Within ML-r2SCAN+rVV10 with HSE06 band edges, Pmc21 ScAlN2(110) [wurtzite (10-10)] on I-43d Bi4Ge3O12(100) is found to have a valence offset (film less substrate) of 1.14 eV. 4H SiC (10-10) on ZrO2 (111) (Fm-3m), fit 2 was studied in ML-r2SCAN+rVV10 with HSE06 band edges, where its valence offset (film less substrate) equals 2.16 eV. Within ML-r2SCAN+rVV10 with HSE06 band edges, LaAlO3 (01-12) (R-3c) on Cd2GeAs4 (001) (Pnma) is found to have a valence offset (film less substrate) of -2.13 eV. Within ML-r2SCAN+rVV10 with HSE06 band edges, RuGa2 (010) (Fddd) on YNiBi (110) (F-43m), fit 3 is found to have a valence offset (film less substrate) of 0.32 eV. P213 RuSi(100) on Fm-3m CaS(100) was studied in ML-r2SCAN+rVV10 with HSE06 band edges, where its valence offset (film less substrate) equals 1.68 eV. Within ML-r2SCAN+rVV10 with HSE06 band edges, AgGaS2 (101) (I-42d) on MoO3 (100) (Pnma) is found to have a valence offset (film less substrate) of 2.52 eV. SrS (100) (Fm-3m) on 6H SiC (0001)B was studied in ML-r2SCAN+rVV10 with HSE06 band edges, where its valence offset (film less substrate) equals -1.09 eV. ZrO2 (110) (Pca21) on Bi2Al4O9 (010) (Pbam) was studied in ML-r2SCAN+rVV10 with HSE06 band edges, where its valence offset (film less substrate) equals -0.31 eV.